{"compound": "Tl2HfTe2Se", "space_group": "#12", "system": "antisite Tl on the Hf sublattice, at the defect's most favorable μ limit", "method": "ML-r²SCAN with HSE06 band edges", "remark": "further charges may be stable", "formation energy with Fermi level in mid gap [eV]": 0.36}
{"compound": "bismuth indium telluride (Bi3InTe6)", "space_group": "#160", "system": "Te vacancy, at the defect's most favorable μ limit", "method": "ML-r²SCAN+rVV10 with HSE06 band edges", "remark": "further charges may be stable", "formation energy with Fermi level in mid gap [eV]": 1.03}